# Machine-learning estimates for real and hypothetical materials

compound	symmetry	method	interband ε2 (0.75 eV)
Nb2ZnGa	Amm2	ML-r²SCAN	34
Zr₃Nb₃ZnGe	#2	ML-r²SCAN	63
Sr₂Zn₂Al₃	#12	ML-r²SCAN	35
BaAu2Zn9	Amm2	ML-r²SCAN	65